Surrogate-model predictions

surrogate HSE06 gives the nearest-neighbour pair of one B atom in place of a host Zn atom and the W_Zn substitutional defect in zinc-blende ZnSe a charge-conserving binding energy for B_Zn(+1) + W_Zn(+1) → B_Zn–W_Zn(+2) of -0.09 eV. ML-estimated HSE06 gives Cu on Ga's site next to F on As's site in cubic GaAs a binding energy in the neutral charge state of 2.78 eV. ML-HSE06 predicts that I on O's site next to La on Hf's site in Hf0.5Zr0.5O2 in hafnia's polar orthorhombic form, with Hf and Zr in alternate (001) planes (remark: shallow levels aren't counted) has a ε(+7/+6) − E_V of 0.13 eV. surrogate HSE06 gives Ge replacing a Ga atom paired with a Li_i interstitial in zinc-blende GaP in F-43m a fixed-charge binding energy for Ge_Ga(+1) + Li_i(+1) + 2 e⁻ → Ge_Ga–Li_i(0) of -0.04 eV.